Approximate values from a learned model (not calculations):

ML-r²SCAN+rVV10 predicts that ThSe₃ (2L) (remark: this method failed a lab check) has a separation work of 0.277 J m⁻².

ML-r2SCAN gives a (1 0 1)-oriented surface of Mn₃Pd₄Cu [Fmmm] a surface formation energy of 1.69 J m⁻².